Zn5MgSr6 (space group No. 65)
functional: ML-DFT-r2SCAN
compression modulus: 26 GPa

PdAcY (space group No. 74)
functional: ML-DFT-r2SCAN
compression modulus: 50 GPa